Rough figures, taken from calculations and perturbed at random

Q: What does approximate DFT-HSE06 give for the oxygen–selenium complex (O_P–Se_P) in zincblende InP (F4̄3m) (remark: the host may rearrange around O_P–Se_P(0))?
A: The charge-state transition level (+2/0) referenced to the VBM is 0.99 eV.

Task: estimate the approximate DFT-HSE06 result for the carbon–fluorine complex (C_N–Fᵢ) in wurtzite GaN (remark: C_N–F_i can rearrange into a lower defect; F_i can rearrange into a lower defect).
Answer: binding energy (C_N[0] + Fᵢ[0] → (C_N-Fᵢ)[0], positive if bound) 2.19 eV

Task: estimate the approximate DFT-r2SCAN result for Hᵢ migration in tetragonal ZrO₂ (q = +1).
Answer: barrier to long-range migration in three dimensions 0.3 eV

Task: estimate the approximate DFT-HSE06 result for the fluorine–hydrogen complex (F_O–Hᵢ) in o-HfO₂ (Pca2₁).
Answer: charge-state transition level (+2/0) referenced to the VBM 4.25 eV

Task: estimate the approximate DFT-HSE06 result for the germanium–germanium complex (Ge_Al–Ge_Al) in α-Al₂O₃.
Answer: binding energy (neutral defects, positive if bound) 1.02 eV

Q: What does approximate DFT-HSE06 give for the hafnium–vacancy complex (Hf_In–V_O) in bixbyite In₂O₃ (Ia3̄)?
A: The charge-state transition level (+3/+2) referenced to the VBM is 2.67 eV.

Q: What does approximate DFT-HSE06 give for the carbon–nitrogen complex (Cᵢ–Nᵢ) in diamond cubic Si (Fd3̄m) (remark: at or just beyond a band edge in HSE06)?
A: The charge-state transition level (+1/0) referenced to the VBM is -0.15 eV.

Task: estimate the approximate DFT-HSE06 result for a defect pair of a phosphorus substitutional on carbon and a vanadium substitutional on silicon in 4H-SiC.
Answer: charge-state transition level (+2/+1) referenced to the VBM 0.78 eV

Q: What does approximate DFT-HSE06 give for Mg on Ti's site next to Nb on Ti's site in anatase TiO2 (I41/amd) (remark: the host may rearrange around Mg_Ti–Nb_Ti(+2); the host may rearrange around Mg_Ti–Nb_Ti(+1))?
A: The charge-state transition level (+2/+1) referenced to the VBM is 0.68 eV.

Q: What does approximate DFT-HSE06 give for Cl on S's site next to Cl on S's site in 2H-MoS2 (P63/mmc) (remark: Cl_S–Cl_S(+2) has its parts in two layers)?
A: The binding energy (Cl_S[+1] + Cl_S[+1] → (Cl_S-Cl_S)[+2], positive if bound) is -0.08 eV.

Task: estimate the approximate DFT-r2SCAN result for Ruᵢ migration in zincblende GaP (q = +2) (remark: At the highest saddle the closed shell isn't the lowest electronic state; If the spin changes on the way, to 2 unpaired electrons, the barrier in r2SCAN in the smaller cell could be as low as 1.57 eV).
Answer: barrier to long-range migration in three dimensions 1.82 eV

Q: What does approximate DFT-r2SCAN give for Gaᵢ migration in bulk 2H-WSe₂ (q = +1) (remark: r2SCAN's barrier changed by -0.13 eV from the smaller supercell to the larger, so it may not be converged in the cell's size)?
A: The migration barrier in the (0 0 1) plane is 1.56 eV.

Q: What does approximate DFT-HSE06 give for the aluminum–silicon complex (Al_Zr–Si_Hf) in HfZrO₄ (Pc) (ordered mixed crystal) (remark: the host may rearrange around Al_Zr–Si_Hf(+1))?
A: The binding energy (Al_Zr[0] + Si_Hf[+1] → (Al_Zr-Si_Hf)[+1], positive if bound) is 0.62 eV.

Q: What does approximate DFT-HSE06 give for the vacancy–hydrogen complex (V_O–Hᵢ) in wurtzite BeO (P6₃mc) (remark: the atom fills the vacancy)?
A: The charge-state transition level (+1/−1) referenced to the VBM is 7.12 eV.

Q: What does approximate DFT-HSE06 give for the scandium–silicon complex (Sc_Al–Si_Al) in 2H-AlN?
A: The binding energy (Sc_Al[0] + Si_Al[+1] + e⁻ → (Sc_Al-Si_Al)[0], positive if bound) is 0.45 eV.

Task: estimate the approximate DFT-HSE06 result for Ge on Si's site next to Mg on Si's site in β-Si3N4 (P63/m).
Answer: charge-state transition level (0/−1) referenced to the VBM 1.08 eV

Task: estimate the approximate DFT-r2SCAN result for diffusion of rhodium-site tantalum via rhodium vacancies in fcc Rh.
Answer: barrier to long-range migration in three dimensions 2.25 eV

Q: What does approximate DFT-r2SCAN give for Mgᵢ migration in zincblende CdTe (q = +2)?
A: The barrier to long-range migration in three dimensions is 0.75 eV.

Q: What does approximate DFT-HSE06 give for the indium–silicon complex (In_Ga–Si_As) in cubic GaAs (remark: In_Ga–Si_As(0) may not be converged)?
A: The binding energy (In_Ga[0] + Si_As[−1] + h⁺ → (In_Ga-Si_As)[0], positive if bound) is -0.1 eV.

Q: What does approximate DFT-HSE06 give for the aluminum–chlorine complex (Al_Ga–Cl_O) in monoclinic Ga₂O₃?
A: The binding energy (Al_Ga[0] + Cl_O[+1] → (Al_Ga-Cl_O)[+1], positive if bound) is -0.04 eV.

Task: estimate the approximate DFT-HSE06 result for C on N's site next to N on O's site in Si2N2O (Cmc21).
Answer: charge-state transition level (−1/−2) under the CBM 2.93 eV

Task: estimate the approximate DFT-HSE06 result for Ti migration by the interstitial mechanism in GeO2 (P3121) (α-quartz, charge +2) (remark: At the highest saddle the closed shell isn't the lowest electronic state).
Answer: barrier to long-range migration in three dimensions 1.8 eV

Task: estimate the approximate DFT-HSE06 result for the sulfur–vacancy complex (S_N–V_B) in BN (F4̄3m) (remark: S_N–v_B(0) has rearranged away from the named sites).
Answer: charge-state transition level (+1/0) referenced to the VBM 0.86 eV

Q: What does approximate DFT-HSE06 give for the germanium–zirconium complex (Ge_La–Zr_La) in A-La₂O₃ (remark: the host may rearrange around Ge_La–Zr_La(+3))?
A: The charge-state transition level (+3/+2) referenced to the VBM is 0.52 eV.